Estimated by a model fitted to DFT

ML-predicted r2SCAN+rVV10 gives a D019 Ti3Al(0001)/cubic MgPd(111) stack a work of separation of 3.38 J/m².
ML-predicted r2SCAN+rVV10 predicts that Ni(111) deposited on ScB2(10−11) (remark: this method has passed no lab check, and failed one on pairs that react) has a work of separation of 4.14 J/m².
ML-predicted r2SCAN+rVV10 gives a D03 LaMg3(100)/rhombohedral LaAlO3(01-12) stack (remark: this method failed a lab check: work of separation) a work of separation of 2.35 J/m².
ML-predicted r2SCAN+rVV10 predicts that a cubic ZnSe(111)A/rhombohedral NaTmS2(0001) stack has a work of separation of 0.59 J/m².
ML-predicted r2SCAN+rVV10 predicts that P4/mmm MnPd(001) on R-3m Ca2AsI(10-14) (remark: this method failed a lab check: work of separation) has a work of separation of 1.32 J/m².
ML-predicted r2SCAN+rVV10 predicts that an orthorhombic Zr3AlN(021)/hexagonal Ti(10-11) stack has a work of separation of 4.04 J/m².
ML-predicted r2SCAN+rVV10 gives Sc(0001) deposited on Hf-terminated HfB2(0001) (remark: this method has passed no lab check, and failed one on pairs that react) a work of separation of 3.71 J/m².
ML-predicted r2SCAN+rVV10 gives a cubic KCl(100)/rhombohedral RbPrSe2(0001) stack a work of separation of 0.23 J/m².
ML-predicted r2SCAN+rVV10 gives a B2 NdZn(100)/hexagonal Pt2B(0001) stack a work of separation of 3.69 J/m².
ML-predicted r2SCAN+rVV10 gives a cubic Ir(110)/cubic Na2Se(110) stack (remark: this method failed a lab check: work of separation) a work of separation of 1.6 J/m².
ML-predicted r2SCAN+rVV10 predicts that an orthorhombic HfSi2(010)/orthorhombic GeAsSe(001) stack (remark: this method failed a lab check: work of separation) has a work of separation of 2.05 J/m².
ML-predicted r2SCAN+rVV10 gives a body-centered cubic Mo(110)/orthorhombic Pt2Ge3(100) stack a work of separation of 3.57 J/m².
ML-predicted r2SCAN+rVV10 predicts that a hexagonal V2AlC(0001)/face-centered cubic Pt(110) stack has a work of separation of 5.8 J/m².
ML-predicted r2SCAN+rVV10 predicts that a L12 ScRh3(111)/hexagonal WN(0001) stack has a work of separation of 6.34 J/m².
ML-predicted r2SCAN+rVV10 gives an orthorhombic CuSe2(010)/rhombohedral GeSb2Te4(0001) stack (remark: this method failed a lab check: work of separation) a work of separation of 0.32 J/m².
ML-predicted r2SCAN+rVV10 gives an α-GaGeTe(0001)/cubic Y2O3(110) stack a work of separation of 0.42 J/m².
ML-predicted r2SCAN+rVV10 gives a hexagonal MoP(10-10)/hexagonal Nb2GaC(0001) stack a work of separation of 4.66 J/m².
ML-predicted r2SCAN+rVV10 predicts that an orthorhombic Cu2SnTe3(101)/A-Nd2O3(0001) stack (remark: this method failed a lab check: work of separation) has a work of separation of 0.56 J/m².
ML-predicted r2SCAN+rVV10 predicts that an orthorhombic LaRh(001)/4H-CdBr2(0001) stack (remark: this method failed a lab check: work of separation) has a work of separation of 0.69 J/m².
ML-predicted r2SCAN+rVV10 predicts that a cubic SrF2(111)/trigonal La2O2S(0001) stack has a work of separation of 1.27 J/m².
ML-predicted r2SCAN+rVV10 predicts that a tetragonal SnO(001)/cubic MnS(100) stack has a work of separation of 0.59 J/m².
ML-predicted r2SCAN+rVV10 predicts that a cubic TiN(100)/orthorhombic Sr3Sn2O7(100) stack (remark: this method failed a lab check: work of separation) has a work of separation of 1.06 J/m².
ML-predicted r2SCAN+rVV10 predicts that a layered LiNbO2(0001)/tetragonal Sr4P2O(001) stack has a work of separation of 1.33 J/m².
ML-predicted r2SCAN+rVV10 predicts that I4/mcm Zr2Ni(110) on P63/mmc Mo2GaC(0001) has a work of separation of 4.84 J/m².